Surrogate-model predictions

compound, symmetry, system, method, remark, result
4H-SiC, P63mc, Be on Si's site next to Se on Si's site, ML-DFT-HSE06, -, "binding energy E_b ((Be_{Si}-Se_{Si})^{0} from Be_{Si}^{2-} + Se_{Si}^{2+}, energy cost of separating the pair) 2.04 eV"
alpha-quartz SiO2, P3221, S on O's site next to Zn on Si's site, ML-estimated DFT-HSE06, shallow levels aren't counted, ε(+/0) − E_v 2.26 eV
wurtzite AlN, #186, rhenium atom occupying an aluminum lattice site complexed with a hydrogen interstitial, ML-predicted DFT-HSE06, -, "binding energy E_b ((Re_{Al}-H_{i})^{-} from Re_{Al}^{0} + H_{i}^{-}, energy cost of separating the pair) 0.8 eV"
wurtzite GaN, -, magnesium atom occupying a gallium lattice site complexed with a gallium vacancy defect, ML-predicted DFT-HSE06, -, "binding energy E_b ((Mg_{Ga}-Vac_{Ga})^{3-} from Mg_{Ga}^{-} + Vac_{Ga}^{2-}, energy cost of separating the pair) -0.62 eV"